HoCoSi5 in P4/mmm | ML-DFT (r2SCAN) | spectral position of the reflectivity minimum: 466 nm
TmPSn in P-62m, hexagonal | ML-DFT (r2SCAN) | spectral position of the reflectivity minimum: 499 nm
SrYAg2 in P4/mmm, tetragonal | ML-DFT (r2SCAN) | spectral position of the reflectivity minimum: 567 nm
Ti3TaAl2N2 in P3m1, trigonal | ML-DFT (r2SCAN) | spectral position of the reflectivity minimum: 636 nm
HfSc2TiN4 in P4/mmm | ML-DFT (r2SCAN) | spectral position of the reflectivity minimum: 548 nm
MnPd4Zn5 in P4/mmm, tetragonal | ML-DFT (r2SCAN) | spectral position of the reflectivity minimum: 428 nm
Ti2GaY5 in Pbam | ML-DFT (r2SCAN) | spectral position of the reflectivity minimum: 465 nm
Sb2Ir3Si in P63/mmc, hexagonal | ML-DFT (r2SCAN) | spectral position of the reflectivity minimum: 519 nm
La3Pd2Ag2Ge4 in Immm, orthorhombic | ML-DFT (r2SCAN) | spectral position of the reflectivity minimum: 561 nm
Pt2RhSi in Cmcm, orthorhombic | ML-DFT (r2SCAN) | spectral position of the reflectivity minimum: 530 nm
AuMg2 in P6/mmm, hexagonal | ML-DFT (r2SCAN) | spectral position of the reflectivity minimum: 602 nm
Eu3Rh4Ga12 in P63/mmc, hexagonal | ML-DFT (r2SCAN) | spectral position of the reflectivity minimum: 623 nm
ZnTi4Al12 in Im-3, cubic | ML-r²SCAN+rVV10 | spectral position of the reflectivity minimum: 448 nm
CuTe in P63/mmc, hexagonal | ML-DFT (r2SCAN) | spectral position of the reflectivity minimum: 446 nm
Zr5NbPt4 in Cmmm, orthorhombic | ML-DFT (r2SCAN) | spectral position of the reflectivity minimum: 410 nm
La2Cu4Si3As in P4mm, tetragonal | ML-DFT (r2SCAN) | spectral position of the reflectivity minimum: 619 nm
NbSbCu2 in P4/mmm, tetragonal | ML-DFT (r2SCAN) | spectral position of the reflectivity minimum: 559 nm
TiNi2 in Fd-3m | ML-DFT (r2SCAN) | spectral position of the reflectivity minimum: 474 nm
Ni3RuW8N4 in Cmm2, orthorhombic | ML-DFT (r2SCAN) | spectral position of the reflectivity minimum: 474 nm
Sr7Sc6Ge14Pd27 in C2, monoclinic | ML-DFT (r2SCAN) | spectral position of the reflectivity minimum: 518 nm
InSc2Zn3 in P4/mmm, tetragonal | ML-DFT (r2SCAN) | spectral position of the reflectivity minimum: 442 nm
La2Bi2TiSe in P4mm, tetragonal | ML-r²SCAN+rVV10 | spectral position of the reflectivity minimum: 576 nm
Hf5ZrN3 in C2/m, monoclinic | ML-DFT (r2SCAN) | spectral position of the reflectivity minimum: 546 nm
Te2GaAsP in Pmmn | ML-r²SCAN+rVV10 | spectral position of the reflectivity minimum: 511 nm